Properties predicted by machine learning for possibly hypothetical materials (not calculations).

ML-HSE06 + spin-orbit coupling run on In0.875Ga0.125As/Al0.625Ga0.375P0.25Sb0.75 on InP(110) (remark: this method failed a lab check) finished: conduction band lineup (Al0.625Ga0.375P0.25Sb0.75 measured from In0.875Ga0.125As) = 0.91 eV
ML-HSE06 + spin-orbit coupling run on In0.25Al0.75N/In0.125Ga0.875N on Al0.5Ga0.5N(10−10) (remark: this method failed a lab check) finished: conduction band lineup (In0.125Ga0.875N measured from In0.25Al0.75N) = -0.34 eV